- Cs₈ZnAg₂Au₄Br₈ in P1: ML-r2SCAN+rVV10 estimated band gap with SOC 2.34 eV